Estimates, from a fitted model

# ML-estimated energy of formation [eV per atom]; ML-estimated volume per atom [Å³ per atom]; ML-estimated Debye temperature [kelvin]
WSn₄ | 0.02 23.6 230
FOTm | -4.23 12.67 400
K₂Ca | 0.02 60.4 130
yttrium difluoride | -3.74 14.71 390
AgRbF₂ | -1.97 18.93 190
Cr₃N | -0.36 10.56 590
ClH₂NaO | -1.46 13.69 330
ZnCF₆ | -2.31 11.88 320